Crystal	Functional	Remark	Formation energy per atom (ΔE_f) [eV atom⁻¹]
amorphous Si0.67Mg0.33O1.074N0.397	ML-r2SCAN	a learned potential made the glass	-2.36